a-(ZrO₂)₀.₅₀₈(TiO₂)₀.₄₅₆(Ta₂O₅)₀.₀₃₆ by ML-r2SCAN with HSE06's shift (remark: a learned potential made the glass; this method failed a lab check) -> estimated Tauc gap 4.26 eV
amorphous Hf61In23Co9Zn7 oxide by ML-r2SCAN with HSE06's shift (remark: a learned potential made the glass; this method failed a lab check) -> estimated Tauc gap 4.26 eV
a-As₁₀Sb₄₀Se₅₀ (at.%) by ML-r2SCAN with HSE06's shift (remark: a learned potential made the glass; this method failed a lab check) -> estimated Tauc gap 1.07 eV
a-Ta₀.₅₂Si₀.₃₉Al₀.₀₉O₂.₀₅₃N₀.₁₀₈ by ML-r2SCAN with HSE06's shift (remark: a learned potential made the glass; this method failed a lab check) -> estimated Tauc gap 4.59 eV
a-(TiO₂)₀.₇₂(ZrO₂)₀.₂₈ by ML-r2SCAN with HSE06's shift (remark: a learned potential made the glass; this method failed a lab check) -> estimated Tauc gap 4.10 eV
amorphous Al50Ti26Ta24 oxide by ML-r2SCAN with HSE06's shift (remark: a learned potential made the glass; this method failed a lab check) -> estimated Tauc gap 4.37 eV
a-(Ta₂O₅)₀.₈₂(Al₂O₃)₀.₁₄(P₂O₅)₀.₀₄ by ML-r2SCAN with HSE06's shift (remark: a learned potential made the glass; this method failed a lab check) -> estimated Tauc gap 4.74 eV
amorphous Ta28Se54Ba12Ag6 by ML-r2SCAN with HSE06's shift (remark: a learned potential made the glass; this method failed a lab check) -> estimated Tauc gap 2.08 eV
a-Ge₇Si₂₇Sb₁₃Te₅₃ by ML-r2SCAN with HSE06's shift (remark: a learned potential made the glass; this method failed a lab check) -> estimated Tauc gap 0.92 eV
a-(SiO₂)₀.₆₃(Al₂O₃)₀.₃₀₁(La₂O₃)₀.₀₆₈ by ML-r2SCAN with HSE06's shift (remark: a learned potential made the glass; this method failed a lab check) -> estimated Tauc gap 6.62 eV
a-(ZrO₂)₀.₉₅₈(Y₂O₃)₀.₀₄₂ by ML-r2SCAN with HSE06's shift (remark: a learned potential made the glass; this method failed a lab check) -> estimated Tauc gap 5.09 eV
a-(SiO₂)₀.₆₈₁(SrO)₀.₂₇₂(La₂O₃)₀.₀₄₇ by ML-r2SCAN with HSE06's shift (remark: a learned potential made the glass; this method failed a lab check) -> estimated Tauc gap 6.48 eV